Surrogate-model predictions

Compound, Space group, System, Method, Result
monoclinic HfO2, -, In_Hf-Na_Hf complex, ML-HSE06, energy gain upon In_Hf(-1) + Na_Hf(0) → In_Hf–Na_Hf(-1) 0.63 eV
InGaZnO4, P2/m, "Ge-on-Ga substitution adjacent to the V_In defect, an ordered alloy", estimated HSE06, E_B (neutral) 1.83 eV
wurtzite GaN, -, Y substituting for Ga and a single Sb atom replacing Ga side by side, ML-estimated HSE06, pair binding energy for a Fermi level at mid-gap 0.02 eV
zinc-blende GaAs, -, Si_Ga substitutional defect immediately neighbouring Ti at a site normally held by Ga, ML-estimated HSE06, complex binding energy for total charge +1 0 eV
diamond cubic Si, Fd-3m, "interstitial Cr next to interstitial vanadium (V, which isn't a vacancy)", ML-estimated hybrid DFT (HSE06), "binding energy E_b (Fermi level at the conduction band minimum, positive = bound) 1.11 eV"
4H-SiC, P63mc, Cu at a site normally held by C in the first coordination shell of the Mg_Si substitutional defect, ML-estimated HSE06, binding energy with the Fermi level at the valence band's top 2.14 eV
bixbyite In2O3, -, Co_i-Co_i complex, ML-predicted HSE06, pair binding energy at total charge +2 -0.16 eV
α-Al2O3, R-3c, Ca-on-Al substitution adjacent to a single O atom replacing Al, ML-estimated HSE06, charge-conserving binding energy for Ca_Al(-1) + O_Al(0) → Ca_Al–O_Al(-1) 1.13 eV
hexagonal La2O3, -, Ni on La's site next to interstitial O, ML-predicted HSE06, defect-pair binding energy for Ni_La(0) + O_i(0) → Ni_La–O_i(0) 0.42 eV